Estimated by a model fitted to DFT

ML-estimated r2SCAN predicts that Ga diffusing interstitially in orthorhombic yttrium trifluoride (#62) (singly negative) has a migration barrier of 0.75 eV.
surrogate HSE06 gives In migration by the interstitial mechanism in SiC (F-43m) (3C, charge +3) a migration barrier of 2.93 eV.
ML-predicted r2SCAN predicts that Te diffusing interstitially in diamond-cubic germanium (#227) (net charge 0) has a migration barrier of 1.22 eV.